Learned estimates of DFT results for possibly hypothetical materials:

Calculations on orthorhombic LiMgPd$_2$Al$_2$ in Pmc2$_1$ with ML-DFT-r2SCAN yield a lowest Drude plasma frequency of 4.98 eV.

Calculations on monoclinic Ca$_3$Au$_4$Zn$_7$ in C2/m with ML-DFT-r2SCAN yield a lowest Drude plasma frequency of 3.77 eV.

Calculations on orthorhombic VCuRuPt in Pmmm with ML-DFT-r2SCAN yield a lowest Drude plasma frequency of 3.71 eV.

Calculations on orthorhombic Y$_2$Ni$_3$Si in Pmm2 with ML-DFT-r2SCAN yield a lowest Drude plasma frequency of 3.07 eV.

Calculations on orthorhombic Hf$_2$ZrIn in Pnna with ML-DFT-r2SCAN yield a lowest Drude plasma frequency of 2.67 eV.

With ML-DFT-r2SCAN, we obtain for Cu12GaPt3 in P4/mmm a lowest Drude plasma frequency of 5.82 eV.

With ML-DFT-r2SCAN, we obtain for rhombohedral La$_2$YAl$_2$Sn$_2$Au$_4$ in R-3m a lowest Drude plasma frequency of 2.38 eV.

Calculations on Al13Sn3 in P-6m2 with ML-DFT-r2SCAN yield a lowest Drude plasma frequency of 7.75 eV.